Machine-learning estimates for real and hypothetical materials (not calculations):

Crystal, Symmetry, System, Theory, Remark, Result
silver (001) on an orthorhombic perovskite-structured sodium tantalate (010) substrate, -, -, ML-r2SCAN+rVV10 with HSE06 band edges, -, Ec − EF at the interface 0.59 eV
cubic ScHfZn4, "F-43m, #216", "neutral scandium vacancy, Sc-rich growth conditions", ML-r2SCAN meta-GGA, -, formation enthalpy 2.33 eV
In0.3125Ga0.6875As/In0.5625Ga0.4375As0.5625P0.4375 on GaAs(001), -, -, ML-HSE06 + SOC, this method failed a lab check, valence band offset ΔEv (positive if lower in In0.5625Ga0.4375As0.5625P0.4375) 0.18 eV
monoclinic Sr2HfMoO6, "P21/c, #14", -, ML-r2SCAN+U, -, electron band mass 1.14 m_e
(201) triclinic CaHf2O5 surface, "P-1, #2", from the bulk band edges, ML-HSE06 hybrid DFT, -, IP 7.40 eV
cubic Ca3PdBi, "Pm-3m, #221", "Ca_Pd–Pd_Ca double antisite, charge: 0", ML-r2SCAN meta-GGA, -, defect formation energy E_form of a closely spaced antisite pair 2.51 eV
rhombohedral AgYGeTe3, "R3m, #160", -, ML-HSE06 with spin-orbit coupling, -, predicted band gap 1.15 eV
C8H5ClO6, C2/c, -, ML-r2SCAN+rVV10, -, rigidity modulus 7.2 GPa